ML estimates for materials that may not exist (not calculations).

Calculations on Li2ThS3 (C2/m) with ML-r²SCAN+rVV10 yield a hole mass of 1.65 m0. Calculations on a dilute Al dopant in manganese (I-43m) with ML-r²SCAN yield an enthalpy of solution from the pure element of -0.81 eV.